Calculated results with some random noise added

| Crystal | Space group | Case | Theory | Remark | Result |
|---|---|---|---|---|---|
| alpha-Al2O3 | R-3c | Mg atom occupying an Al site paired with Zr at an Al site | approximate HSE06 | - | binding energy (Fermi level at the conduction band's bottom) -0.16 eV |
| wurtzite GaN | - | Zn on Ga's site next to interstitial Ga | approximate HSE06 | Zn_Ga–Ga_i(+2) has rearranged away from the named sites | binding energy when E_F lies at the valence band's top 3.41 eV |
| monoclinic ZrO2 | P21/c | one Ti atom in place of a host Zr atom directly beside the Mg_Zr substitutional defect | approximate HSE06 | - | binding energy with the Fermi level at mid-gap 0.46 eV |
| cubic Y2O3 | Ia-3 | Al on Y's site next to F on O's site | approximate HSE06 | - | binding energy (positive if they attract) (Al_Y(+1) + F_O(+1) → Al_Y–F_O(+2)) 0.72 eV |
| CuAu-I ordered InGaAs2 | P-4m2 | Zn-on-Ga substitution in the first coordination shell of a vacancy on the Ga sublattice, an ordered alloy | approximate HSE06 | Zn_Ga–v_Ga(-1) can rearrange into a lower defect; Zn_Ga–v_Ga can rearrange into a lower defect; v_Ga can rearrange into a lower defect | binding energy with the Fermi level at the valence band's top 0.35 eV |
| hexagonal La2O3 | - | nearest-neighbor pair of N on the O site and Ge substituting for La | approximate HSE06 | some electrons of Ge_La–N_O(-4) may be the host's own | association energy for Ge_La(-3) + N_O(-1) → Ge_La–N_O(-4) 0.03 eV |
| h-BN | - | Si occupying one B site and the B-on-N substitution side by side | approximate HSE06 | - | binding energy, neutral complex from neutral partners 1.69 eV |
| monoclinic HfO2 | - | N in place of one O atom paired with a H_i interstitial | approximate HSE06 | - | E_B (neutral) 4.7 eV |
| α-quartz SiO2 | - | Mg_Si-Zr_Si complex | approximate HSE06 | Mg_Si–Zr_Si(0) has rearranged away from the named sites; the host may rearrange around Mg_Si–Zr_Si(0); the host may rearrange around Mg_Si(0) | binding energy (positive if they attract) (between neutral defects) 1.91 eV |
| argutite (GeO2) | - | single As atom replacing Ge and a vacant Ge site side by side | approximate HSE06 | the host may rearrange around As_Ge–v_Ge(0); As_Ge–v_Ge can rearrange into a lower defect; the host may rearrange around v_Ge(-1); v_Ge can rearrange into a lower defect | binding energy (attraction positive) for As_Ge(+1) + v_Ge(-1) → As_Ge–v_Ge(0) 1.3 eV |
| bixbyite In2O3 | - | nearest-neighbor pair of Ti on the In site and substitutional Hf on the In sublattice | approximate HSE06 | - | charge-neutral pair binding energy -0.21 eV |
| silicon | - | interstitial F atom and Bi on the Si sublattice on neighbouring sites | approximate HSE06 | - | binding energy with pair and constituents neutral 1.95 eV |
| 4H-SiC | - | substitutional oxygen on the carbon sublattice paired with silicon in place of one carbon atom | approximate HSE06 | - | binding energy when E_F lies at mid-gap 0.25 eV |
| wurtzite ZnO | - | nearest-neighbor pair of a vacant Zn site and Sn in place of one Zn atom | approximate HSE06 | - | complex binding energy, Sn_Zn(+2) + v_Zn(-1) → Sn_Zn–v_Zn(+1) 1.53 eV |
| ZB GaAs | - | nearest-neighbor pair of tin on the gallium site and gallium on the arsenic site | approximate HSE06 | Ga_As–Sn_Ga(-1) can rearrange into a lower defect | binding energy for Ga_As(-2) + Sn_Ga(+1) → Ga_As–Sn_Ga(-1) 1.38 eV |
| cubic GaSb | - | Be_Ga-Te_Sb complex | approximate HSE06 | - | binding energy (positive if they attract) (between neutral defects) 0.84 eV |